Compound	Method	Interface energy [J/m²]
InGaP2(001) contacted by Nb3Te	ML-r2SCAN	-0.11
AlGaAs2(001) contacted by Au3In	ML-r2SCAN	0.44
RhSi on 6H-SiC(000-1)	ML-r2SCAN	1.75
V2Ga5 on InGaP2(001)	ML-r2SCAN	0.83
4H-SiC(0001) contacted by MgAu	ML-r2SCAN	1.90
BP(001) contacted by YRh	ML-r2SCAN	0.18
ZnTe(001) contacted by NiGa	ML-r2SCAN	1.02
Ga2AsP(001) contacted by Be5Au	ML-r2SCAN	0.95
Cd2SeTe(110) contacted by Hf3Si2	ML-r2SCAN	0.61
6H-SiC(000-1) contacted by IrSn	ML-r2SCAN	1.13
PdCoO2 on ZnS(110)	ML-r2SCAN	-0.70
Ga2AsP(001) contacted by VB2	ML-r2SCAN	1.74